Estimated by a model fitted to DFT

According to ML-predicted HSE06, the Al_Si-Mn_i complex in 4H-SiC (remark: shallow levels aren't counted) has a transition level above valence band (+1/0) of 1.68 eV.
According to ML-predicted HSE06, a vacant Hf site next to an extra Ni atom between lattice sites in monoclinic HfO2 (remark: shallow levels aren't counted) has a transition level above valence band (+2/+1) of 0.94 eV.
At the surrogate HSE06 level, a sodium atom occupying a gallium site paired with a Sc_Ga substitution in hexagonal GaN (remark: shallow levels aren't counted) shows a thermodynamic charge transition level (+1/0) from the valence band of 0.08 eV.
According to estimated HSE06, the 1NN complex of In at a site normally held by Al with the Br_O substitutional defect in α-Al2O3 (remark: shallow levels aren't counted) has a location of ε(+2/+1) above the valence band edge of 0.37 eV.
At the estimated HSE06 level, a complex of Se on the As site and an extra, interstitial Mn atom in zinc-blende GaAs (remark: shallow levels aren't counted) shows a ε(+2/+1) − E_V of 0.51 eV.
According to surrogate HSE06, W at a Ga site beside W on the Ga site in zinc-blende GaP (F-43m) (remark: shallow levels aren't counted) has a -1/-2 level, VBM-referenced of 2.19 eV.
According to ML-estimated HSE06, Li occupying one Si site and the Zn-on-Si substitution on neighbouring sites in zircon (ZrSiO4) (remark: shallow levels aren't counted) has a -3/-4 charge-state transition energy above the VBM of 3.09 eV.
According to surrogate HSE06, Mg on Hf's site next to interstitial O in HfZrO4 (Pc) (an ordered alloy) (remark: shallow levels aren't counted) has a location of ε(-2/-4) above the valence band edge of 2.63 eV.
At the ML-predicted HSE06 level, the nearest-neighbour pair of the Be_Ga substitutional defect and an interstitial H atom in InGaZnO4 (P2/m) (an ordered alloy) (remark: shallow levels aren't counted) shows a +1/0 thermodynamic level (from VBM) of 0.22 eV.
According to ML-predicted DFT-HSE06, a complex of O-site C and an interstitial vanadium atom in α-quartz silica (P3221, trigonal) (remark: shallow levels aren't counted) has an E(+/0) - E_VBM of 4.56 eV.
According to ML-estimated HSE06, a complex of nitrogen at an oxygen site and silicon in place of one strontium atom in tetragonal SrTiO3 (I4/mcm) (remark: shallow levels aren't counted) has a location of ε(+4/+1) above the valence band edge of 1.69 eV.
According to ML-HSE06, Al occupying one Zr site and W occupying one Zr site side by side in m-ZrO2 (remark: shallow levels aren't counted) has a E(0/-1) − E_VBM of 3.8 eV.